Surrogate-model predictions

| Compound | Space group | System | Method | Result |
|---|---|---|---|---|
| wurtzite GaN | - | Cu_Ga-P_N pair | ML-estimated HSE06 | binding energy when E_F lies at the conduction band's bottom 0.35 eV |
| zinc-blende BAs | - | Se occupying one As site directly beside one Mo atom in place of a host B atom | ML-predicted HSE06 | Fermi-level-dependent binding energy at the conduction band's bottom 1.13 eV |
| monoclinic ZrO2 | P21/c | Hf_Zr-Zn_Zr complex | estimated HSE06 | binding energy for E_F pinned at the host's own trapped hole's level -0.02 eV |
| orthorhombic Si2N2O | - | Sn at a Si site beside Se in place of one O atom | ML-predicted HSE06 | binding energy for Se_O(+1) + Sn_Si(0) → Se_O–Sn_Si(+1) 0.61 eV |
| CuAu-I ordered InGaAs2 | - | one W atom in place of a host Ga atom adjacent to Hf at a site normally held by In, an ordered alloy | surrogate HSE06 | neutral complex dissociation energy -0.2 eV |
| InGaZnO4 | P2/m | Ta_Zn-V_Zn pair, an ordered alloy | estimated HSE06 | binding energy (positive if they attract) (Ta_Zn(+3) + v_Zn(0) → Ta_Zn–v_Zn(+3)) 0.69 eV |
| 4H-SiC | P63mc | nearest-neighbour configuration of one Ti atom in place of a host Si atom and Na at an interstitial site | surrogate HSE06 | binding energy when E_F lies at the valence band's top 0.35 eV |
| wurtzite ZnO | - | complex of Al at a Zn site and N at an O site | estimated HSE06 | energy gain upon Al_Zn(+1) + N_O(0) → Al_Zn–N_O(+1) 0.03 eV |
| cassiterite (SnO2) | - | nearest-neighbor pair of Ni on the Sn site and Al on the Sn site | ML-HSE06 | complex binding energy for total charge -1 0.28 eV |
| germanium | - | C_i defect next to substitutional In on the Ge site | surrogate HSE06 | binding energy of the complex formed via In_Ge(-1) + C_i(+1) → In_Ge–C_i(0) 0.76 eV |
| bixbyite In2O3 | Ia-3 | Be on In's site next to Ti on In's site | ML-estimated HSE06 | binding energy of the pair in charge state +2 -0.02 eV |
| zinc-blende ZnS | - | carbon substituting for sulfur next to carbon replacing a sulfur atom | ML-predicted HSE06 | pair binding energy (C_S(-1) + C_S(0) → C_S–C_S(-1)) 1.18 eV |
| diamond cubic Si | Fd-3m | Al_Si substitutional defect and Ag at a site normally held by Si on neighbouring sites | surrogate HSE06 | binding energy in the neutral charge state 1.37 eV |
| corundum (Al2O3) | - | Hf on Al's site next to interstitial Cu | surrogate HSE06 | complex binding energy, Hf_Al(0) + Cu_i(-1) → Hf_Al–Cu_i(-1) 1.84 eV |
| bulk 2H-WSe2 | - | single C interstitial paired with P occupying one Se site at nearest-neighbour distance | ML-estimated HSE06 | binding energy for all-neutral constituents 2.04 eV |
| zircon-type ZrSiO4 | - | complex formed by vanadium in an interstitial position and vanadium in an interstitial position | ML-estimated HSE06 | pair binding energy (energy cost of separating the pair) for vanadium_i[+1] + vanadium_i[+2] ⇌ (vanadium_i–vanadium_i)[+3] 0.06 eV |